At the ML-r²SCAN+rVV10 level, BaBi6Br6O8Sr in P1, No. 1 shows a m_e* of 0.52 m₀.

According to ML-DFT (r2SCAN), K2NaLiRe2H18 in Pnma has a m_e* of 4.3 m₀.

According to ML-DFT (r2SCAN), CuHfNaSSe2 in Cmcm, No. 63 has a m_e* of 0.65 m₀.

At the ML-r²SCAN+rVV10 level, Ca2Se4Ti in P2_1, No. 4 shows a m_e* of 1.88 m₀.

According to ML-r²SCAN+U, BiMn2SbO6 in Pnma has a m_e* of 0.67 m₀.

According to ML-r²SCAN+U, HfTi2Pt9O24 in P2/m has a m_e* of 1.16 m₀.

At the ML-r²SCAN+rVV10 level, K2Mo6S5Se3Zr in C2, No. 5 shows a m_e* of 2.03 m₀.

According to ML-r²SCAN+rVV10, C13H13N3OS in P21 has a m_e* of 6.2 m₀.

At the ML-r²SCAN+rVV10 level, Cl6Ga2Hf in P-31m, No. 162 shows a m_e* of 3.8 m₀.

According to ML-r²SCAN+rVV10, RbCdCl2F in P21/m has a m_e* of 0.49 m₀.

According to ML-DFT (r2SCAN), Sr2Ti11O24 in P2/m has a m_e* of 4.5 m₀.

At the ML-DFT (r2SCAN) level, CuKO2Zn in Cmme, No. 67 shows a m_e* of 0.66 m₀.

At the ML-r²SCAN+rVV10 level, HNaSn in P2_1/m, No. 11 shows a m_e* of 0.184 m₀.

According to ML-HSE06 with spin-orbit coupling where it matters, over all directions, AlNd3O6 in Cmc2_1, No. 36 has a m_e* of 1.00 m₀.

At the ML-DFT (r2SCAN) level, KNa10Al11O22 in P21 shows a m_e* of 0.48 m₀.

According to ML-r²SCAN+rVV10, Ge12H17NO2 in P-1 has a m_e* of 1.08 m₀.

According to ML-r²SCAN+rVV10, C10H2Cl4F3AgS2 in P-1, No. 2 has a m_e* of 3.5 m₀.

According to ML-r²SCAN+U, CaCrInO6W in Pc, No. 7 has a m_e* of 2.62 m₀.

At the ML-DFT (r2SCAN) level, K2N3Cl4O2F3 in P-1 shows a m_e* of 4.3 m₀.

According to ML-r²SCAN+rVV10, Cl6MgTl4 in Im-3m, No. 229 has a m_e* of 0.53 m₀.

According to ML-r²SCAN+rVV10, Ag2CeScSe4 in P2/m, No. 10 has a m_e* of 1.77 m₀.

According to ML-HSE06 with spin-orbit coupling where it matters, over all directions, GeIn2Se in I-42d, No. 122 has a m_e* of 0.051 m₀.

According to ML-r²SCAN+U, AsLiNpO11V3 in P2_12_12, No. 18 has a m_e* of 7.5 m₀.

According to ML-DFT (r2SCAN), ClNdO3Se in Pnma, No. 62 has a m_e* of 3.6 m₀.